Li4CHfO6 (C2)
functional: ML-DFT-r2SCAN
m_h*: 3.11 m0

aluminum vanadium oxide AlV3O9 (Cc)
functional: ML-DFT-r2SCAN
high-frequency dielectric constant: 3.69

glassy gallium-hafnium-tellurium-selenium (16 at.% Ga, 14 at.% Hf, 27 at.% Te and 43 at.% Se)
functional: ML-r2SCAN with HSE06's shift
remark: a learned potential made the glass; this method failed a lab check
predicted Tauc bandgap E_g: 1.19 eV

Ac2Sc4Tl3VIn6Se16 (F222), Ac monovacancy (v_{Ac})
functional: ML-r2SCAN+rVV10 with HSE06 band edges
remark: further charges may be stable
(0/-1) level relative to the valence band maximum: 0.05 eV